ML estimates for real and hypothetical materials (not simulated directly).

* triclinic Sr8HfTe6PtSe6 [P-1, #2]: ML-r²SCAN mean lattice thermal conductivity with one isotope of each element at 300 K by the Boltzmann equation in r2SCAN 1.31 W/(m K)
* Cs5Ag5ZnAs4 [P21/m], temperature: 300: ML-r²SCAN mean lattice thermal conductivity with one isotope of each element at 300 K by the Boltzmann equation in r2SCAN 0.41 W/(m K)
* monoclinic LaGaO3 [P21/m, #11], evaluated at temperature T = 300 K: ML-r²SCAN isotopically pure lattice thermal conductivity 5.4 W/(m K)
* Gd5V2O12 [C2], at 300 K: ML-r2SCAN+U isotopically pure lattice thermal conductivity 6.2 W/(m K)
* hexagonal Ba3PN [P63/mmc, #194]: ML-r2SCAN+rVV10 mean lattice thermal conductivity with one isotope of each element at 300 K by the Boltzmann equation in r2SCAN 1.50 W/(m K)
* KNdZnTe3 [Pbca], at 300 K: ML-r2SCAN+rVV10 isotopically pure lattice thermal conductivity 0.74 W/(m K)
* rhombohedral BaLaCoRuO6 [R3, #146], evaluated at temperature T = 300 K: ML-r2SCAN+U isotopically pure lattice thermal conductivity 3.09 W/(m K)
* tetragonal Sr2VN3 [I-4m2, #119], evaluated at temperature T = 300 K: ML-r²SCAN isotopically pure lattice thermal conductivity 3.6 W/(m K)
* tetragonal Cd4Te3S [I-42m, #121], evaluated at temperature T = 300 K: ML-r2SCAN+rVV10 isotopically pure lattice thermal conductivity 3.4 W/(m K)
* In2(TeO3)3 [Pnma], at 300 K: ML-r²SCAN isotopically pure lattice thermal conductivity 1.85 W/(m K)
* orthorhombic Ca2LuInTe4 [Cmmm, #65], evaluated at temperature T = 300 K: ML-r2SCAN+rVV10 isotopically pure lattice thermal conductivity 2.69 W/(m K)
* triclinic P2Cl4 [P-1, #2], evaluated at temperature T = 300 K: ML-r2SCAN+rVV10 isotopically pure lattice thermal conductivity 0.79 W/(m K)
* hexagonal La3AgSnSe7 [P63, #173], evaluated at temperature T = 300 K: ML-r²SCAN isotopically pure lattice thermal conductivity 1.10 W/(m K)
* K2CdZr3S8 [I-42d], temperature: 300: ML-r2SCAN+rVV10 mean lattice thermal conductivity with one isotope of each element at 300 K by the Boltzmann equation in r2SCAN 1.07 W/(m K)
* hexagonal Y9ZrScGa4O23 [P-6, #174], evaluated at temperature T = 300 K: ML-r²SCAN isotopically pure lattice thermal conductivity 4.1 W/(m K)
* triclinic C16H12O5 [P-1, #2], evaluated at temperature T = 300 K: ML-r²SCAN isotopically pure lattice thermal conductivity 1.55 W/(m K)